Estimated by a model fitted to DFT

Calculations on the Ba_Hf-Hf_i pair in monoclinic HfO2 with ML-predicted HSE06 yield a binding energy (attraction positive) for Ba_Hf(-2) + Hf_i(-1) → Ba_Hf–Hf_i(-3) of 0.26 eV.